compound  space group  theory  bulk elastic modulus [GPa]
rhombohedral Cr12Ge12PtSc  R3m, #160  ML-r2SCAN  93
triclinic C26H28N6  P-1, #2  ML-r²SCAN+rVV10  12.2
N20H36Sn2  P-1  ML-r²SCAN+rVV10  17.8
monoclinic niobium oxide phosphate  C2/c, #15  ML-PBEsol  94
tetragonal Ca2CuGa4Ni3  P-4m2, #115  ML-r2SCAN  93
cubic IrNi4Ta2Yb2  Fm-3m, #225  ML-r2SCAN  160
TiPtMg  P4mm  ML-PBEsol  122
monoclinic Ac2BiH3  C2/m, #12  ML-r2SCAN  50.1